ML estimates for known or invented materials (not calculations):

| Crystal | Space group | Method | Ionisation energy [eV] |
|---|---|---|---|
| (001) Na2BaNb2O7 surface | I4/mmm | ML-r2SCAN | 4.9 |
| (113) KRbAl2P2Se5 surface | P-4m2 | ML-r²SCAN+rVV10 | 4.7 |
| (0001) Hf2WO6 surface | P-31m | ML-r²SCAN+rVV10 | 5.1 |
| (10-1) Sr2PaN3 surface | C2/m | ML-r²SCAN+rVV10 | 2.9 |
| (001) K2Ag2TiS4 surface | C222 | ML-r²SCAN+rVV10 | 3.1 |
| (11-26) Cs4LaAc3S8 surface | R-3m | ML-r²SCAN+rVV10 | 4.3 |
| (110) K2ThMo3O12 surface | C2/c | ML-r2SCAN | 7.0 |
| (0001) Ti2N2O surface | P63/mmc | ML-r²SCAN+rVV10 | 7.0 |